Machine-learning estimates:

compound  symmetry  method  remark  result
cubic FeGeNb2 (110)  #216  ML-DFT (r2SCAN)  -  surface energy 1.80 J/m²
amorphous Sn-Zn-In-O (cation ratio Sn:Zn:In = 47:27:26)  -  ML-DFT (r2SCAN)  a learned potential made the glass  static dielectric constant 15.1